Machine-learning estimates for materials that may not exist.

## non-crystalline Fe-Co-B (15 at.% Co and 11 at.% B, balance Fe)
ML-DFT (r2SCAN) results
remark: a learned potential made the glass
material density: 7.7 g/cm^3